Read every value below as a machine-learned estimate of what the stated method would give, not as a calculation or measurement. Some random noise has been added.

The ML-estimated HSE06 data give the association energy (energy released on pairing, with all species neutral) for the nearest-neighbour pair of substitutional Sb and As at a site normally held by Si in silicon as 0.3 eV.
Density functional theory with ML-estimated HSE06 puts the pairing energy (isolated neutral defects minus neutral pair, positive if bound) for the 1NN complex of a substitutional In atom with Zn on the Si sublattice in Si at 0.9 eV.
ML-estimated HSE06 predicts the incremental binding energy (separate cluster and interstitial minus the combined complex, all neutral) for the complex formed when Co at an interstitial site joins a cluster of three C substituted next to a vacancy in silicon to be 2.0 eV.
The value we adopt for the ML-estimated HSE06 neutral complex binding energy of As substituting for Ge next to a single Re atom replacing Ge in germanium is 1.7 eV.
Estimated binding energy (drop in energy from two distant neutral defects to one neutral pair) for the 1NN complex of Au occupying one Ge site with substitutional Br on the Ge site in germanium (ML-estimated HSE06): 2.2 eV.
Within the ML-estimated HSE06 approximation, the association energy (energy released on pairing, with all species neutral) for Y substituting for Si with Ta on the Ge sublattice as its nearest neighbour in SiGe, ordered as zinc blende (the real alloy is random) takes the value about 3.05 eV.
According to ML-estimated HSE06, the capture energy (drop in energy on adding one neutral interstitial to the neutral cluster) for an interstitial Ni atom held at a dopant-vacancy complex of composition P3V in Ge equals 3.7 eV.
Method: ML-estimated HSE06; property: interstitial trapping energy (energy before capture minus energy after, neutral charge states throughout); structure: one Na atom in an interstitial position trapped by the C2V cluster in germanium; value: 3.37 eV.
Q: What is the ML-estimated HSE06 neutral complex binding energy for a pair of adjacent defects in SiGe, ordered as zinc blende (the real alloy is random) comprising S occupying one Si site and Mg at a site normally held by Ge? A: 3.23 eV.
We consider a monovacancy with one C and two As substituted in its first shell in silicon (remark: all defects neutral), for which the ML-estimated HSE06 total binding energy is 3.6 eV.
Note that the ML-estimated HSE06 interstitial detachment energy (cost of moving the added interstitial far from the cluster, all species neutral) for an extra C atom between lattice sites added to a vacancy with three In on neighbouring lattice sites in germanium is 3.9 eV.
